- orthorhombic MgPbF<sub>4</sub> (#29): ML-HSE06 high-frequency relative permittivity 2.69
- AlB2-type YSi<sub>2</sub>(11-20)/orthorhombic Zn<sub>2</sub>SnO<sub>4</sub>(100) [spinel (110)] stack: ML-r2SCAN+rVV10 (remark: this method failed a lab check) work of separation (WoS) 1.94 J/m2